Surrogate-model predictions for materials that may not exist

SrMn2As2 in P-3m1 by ML-r2SCAN, quasi-harmonic to first order => direction-averaged linear expansion coefficient α<sub>L</sub>(300 K) computed with the r2SCAN functional 12.3 ×10⁻⁶ K⁻¹
silver gallate (AgGaO<sub>2</sub>) in R-3m by ML-r2SCAN meta-GGA => average linear thermal expansivity at T = 300 K 8.0 ×10⁻⁶ K⁻¹
scandium monogermanide (ScGe) in Cmcm by ML-r2SCAN meta-GGA => average linear thermal expansivity at T = 300 K 11.2 ×10⁻⁶ K⁻¹
Pd<sub>3</sub>S<sub>3</sub>Sn<sub>2</sub> in P-6m2 by ML-r2SCAN, quasi-harmonic to first order => direction-averaged linear expansion coefficient α<sub>L</sub>(300 K) computed with the r2SCAN functional 13.9 ×10⁻⁶ K⁻¹
Ni<sub>3</sub>AlSi in C2/m by ML-r2SCAN meta-GGA => average linear thermal expansivity at T = 300 K 10.8 ×10⁻⁶ K⁻¹
TaCoSbTe2W in P3 by ML-r2SCAN, quasi-harmonic to first order => direction-averaged linear expansion coefficient α<sub>L</sub>(300 K) computed with the r2SCAN functional 9.7 ×10⁻⁶ K⁻¹
Ti<sub>4</sub>V<sub>6</sub>C<sub>5</sub>Se<sub>10</sub> in R-3m by ML-r2SCAN, quasi-harmonic to first order => direction-averaged linear expansion coefficient α<sub>L</sub>(300 K) computed with the r2SCAN functional 10.7 ×10⁻⁶ K⁻¹
Ni2LaO4 in Fd-3m by ML-r2SCAN, quasi-harmonic to first order => direction-averaged linear expansion coefficient α<sub>L</sub>(300 K) computed with the r2SCAN functional 6.9 ×10⁻⁶ K⁻¹
B2 GdCu by ML-r2SCAN meta-GGA => average linear thermal expansivity at T = 300 K 14.0 ×10⁻⁶ K⁻¹
NbIr<sub>7</sub> in P-6m2 by ML-r2SCAN meta-GGA => average linear thermal expansivity at T = 300 K 6.3 ×10⁻⁶ K⁻¹
AgCa2GaS4 in Pmn21 by ML-r2SCAN meta-GGA => average linear thermal expansivity at T = 300 K 8.9 ×10⁻⁶ K⁻¹
LiRhNi3 in Cmcm by ML-r2SCAN+rVV10, quasi-harmonic to first order => direction-averaged linear expansion coefficient α<sub>L</sub>(300 K) computed with the r2SCAN functional 12.4 ×10⁻⁶ K⁻¹